crystal	space group	functional	result
F26H32Cd2S6O12	Pnnm	ML-r2SCAN+rVV10	elastic constant (C33) 33 GPa
potassium actinium bromide (K3AcBr6)	P2_1/c	ML-r2SCAN shifted to the HSE06 gap	efficiency of an ideal solar cell 0.5 μm thick by direct absorption 0 %
magnesium aluminum titanium oxide (MgAl2TiO6)	R3	ML-r2SCAN	gap slope with pressure 10 meV/GPa
intermetallic Cr4CuIr	Fd-3m	ML-r2SCAN	cohesive energy with spin-orbit coupling 3.9 eV/atom